Surrogate-model predictions

surrogate r2SCAN predicts that Lu diffusing interstitially in 4H-SiC (q = +1) has a migration barrier of 2.24 eV.